Machine-learning estimates, not calculations

{"formula": "Cr2AlC(10-10)/Zr(0001)", "xc": "ML-estimated r2SCAN+rVV10", "ideal work of separation (W_sep) [J m⁻²]": 3.23}
{"formula": "LaRhO3(110)/hexagonal MoS2(0001)", "xc": "ML-estimated r2SCAN+rVV10", "ideal work of separation (W_sep) [J m⁻²]": 0.9}
{"formula": "P-3m1 HfTe2(0001) on Cmcm ScGe(111)", "xc": "ML-estimated r2SCAN+rVV10", "ideal work of separation (W_sep) [J m⁻²]": 0.62}
{"formula": "BaAgP(10-10)/PbTe(100)", "xc": "ML-estimated r2SCAN+rVV10", "ideal work of separation (W_sep) [J m⁻²]": 0.73}
{"formula": "Al3Sc(111) on Ni2B(112) (CuAl2 structure)", "xc": "ML-estimated r2SCAN+rVV10", "remark": "this method has passed no lab check, and failed one on pairs that react", "separation work [J m⁻²]": 3.87}
{"formula": "Re(10-11)/BaTe(100)", "xc": "ML-estimated r2SCAN+rVV10", "remark": "this method failed a lab check: work of separation", "ideal work of separation (W_sep) [J m⁻²]": 1.41}
{"formula": "Zr3Te(110)/MoC(10-11)", "xc": "ML-estimated r2SCAN+rVV10", "ideal work of separation (W_sep) [J m⁻²]": 4.27}
{"formula": "hexagonal NbN(10-12)/Co3O4(100)", "xc": "ML-estimated r2SCAN+rVV10", "remark": "this method failed a lab check: work of separation", "ideal work of separation (W_sep) [J m⁻²]": 4.77}